Estimated by a model fitted to DFT

With estimated r²SCAN+rVV10, we obtain for tetragonal HfSiS(001)/cubic ZrIr<sub>3</sub>(110) a work of separation of 2.14 J/m2.